Surrogate-model predictions

the niobium(100)/hexagonal molybdenum disulfide (0001) interface was studied in surrogate r²SCAN+rVV10 (remark: this method failed a lab check: work of separation), where its work of separation W_sep equals 2.1 J m⁻².
Within surrogate r²SCAN+rVV10, the Pm(0001)/Nb3Te(100) interface is found to have a work of separation W_sep of 2.8 J m⁻².
Within surrogate r²SCAN+rVV10, P63/mmc GaS(0001) on Fm-3m KCl(110) is found to have a work of separation W_sep of 0.2 J m⁻².
Pt(111) on CoSi2(110) (fluorite structure) was studied in surrogate r²SCAN+rVV10 (remark: this method has passed no lab check, and failed one on pairs that react), where its work of separation W_sep equals 4.4 J m⁻².
Within surrogate r²SCAN+rVV10, the rhombohedral gallium oxide (0001)/Sb2Te2Se(0001) interface is found to have a work of separation W_sep of 0.4 J m⁻².
the diyttrium carbide (10-14)/Nb3Au(100) interface was studied in surrogate r²SCAN+rVV10, where its work of separation W_sep equals 2.9 J m⁻².
the copper(111)/YCuS2(101) interface was studied in surrogate r²SCAN+rVV10 (remark: this method failed a lab check: work of separation), where its work of separation W_sep equals 1.3 J m⁻².
Within surrogate r²SCAN+rVV10, the dicobalt silicide (001)/LaCd(111) interface is found to have a work of separation W_sep of 2.9 J m⁻².
Within surrogate r²SCAN+rVV10, iridium oxide (101) covered by vanadium(110) (remark: this method has passed no lab check, and failed one on pairs that react) is found to have a work of separation W_sep of 6.3 J m⁻².
Within surrogate r²SCAN+rVV10, iridium oxide (110) covered by barium(110) (remark: this method has passed no lab check, and failed one on pairs that react) is found to have a work of separation W_sep of 3.5 J m⁻².
Within surrogate r²SCAN+rVV10, tin dioxide (101) covered by aluminum(111) (remark: this method failed a lab check: a work of adhesion's change between two substrates) is found to have a work of separation W_sep of 3.5 J m⁻².
Within surrogate r²SCAN+rVV10, P63/mmc NiAs(10-10) on Fd-3m C(110) (remark: this method failed a lab check: work of separation) is found to have a work of separation W_sep of 2.4 J m⁻².
the niobium monoboride (001)/SrBi2O4(100) interface was studied in surrogate r²SCAN+rVV10 (remark: this method failed a lab check: work of separation), where its work of separation W_sep equals 1 J m⁻².
the nickel monosilicide (001)/iron diselenide (010) interface was studied in surrogate r²SCAN+rVV10 (remark: this method failed a lab check: work of separation), where its work of separation W_sep equals 1.7 J m⁻².
bismuth oxide (010) covered by potassium(110) was studied in surrogate r²SCAN+rVV10 (remark: this method failed a lab check: a work of adhesion's change between two substrates), where its work of separation W_sep equals 0.7 J m⁻².
I-42d CuInSe2(101) on R-3m Ba2NF(01-12) was studied in surrogate r²SCAN+rVV10, where its work of separation W_sep equals 0.6 J m⁻².
Within surrogate r²SCAN+rVV10, the zirconium monotelluride (10-11)/zirconium dodecaboride (110) interface is found to have a work of separation W_sep of 3.5 J m⁻².
the barium nickelate (10-10)/NaRhO2(0001) interface was studied in surrogate r²SCAN+rVV10, where its work of separation W_sep equals 1.6 J m⁻².
tungsten dioxide (100) covered by lanthanum(001) was studied in surrogate r²SCAN+rVV10 (remark: this method has passed no lab check, and failed one on pairs that react), where its work of separation W_sep equals 2.5 J m⁻².
the bismuth dioxide (100)/lanthanum nitride (100) interface was studied in surrogate r²SCAN+rVV10, where its work of separation W_sep equals 1.3 J m⁻².
the nickel arsenide (10-10)/HoMg(100) interface was studied in surrogate r²SCAN+rVV10, where its work of separation W_sep equals 3.5 J m⁻².
the PaAs(100)/titanium diselenide (0001) interface was studied in surrogate r²SCAN+rVV10, where its work of separation W_sep equals 1.2 J m⁻².
the hexagonal copper aluminum oxide (11-20)/trigonal germanium dioxide (10-10) interface was studied in surrogate r²SCAN+rVV10, where its work of separation W_sep equals 2.2 J m⁻².
Within surrogate r²SCAN+rVV10, the MgAg(100)/arsenic(0001) interface is found to have a work of separation W_sep of 0.9 J m⁻².